At the ML-r2SCAN+rVV10 with HSE06 band edges level, the Ba2OTe(001)/MoO3(100) heterojunction shows a hole barrier from Ba2OTe into MoO3 of 2.87 eV. According to ML-r2SCAN+rVV10 with HSE06 band edges, the AlF3(01-12)/BaZrO3(100) heterojunction has a hole barrier from AlF3 into BaZrO3 of -5.27 eV. At the ML-r2SCAN+rVV10 with HSE06 band edges level, the hexagonal BN(0001)/Cu3NbS4(100) heterojunction shows a hole barrier from BN into Cu3NbS4 of -1.58 eV. At the ML-r2SCAN+rVV10 with HSE06 band edges level, the BaF2(111)/CuGaSe2(101) heterojunction shows a hole barrier from BaF2 into CuGaSe2 of -4.47 eV.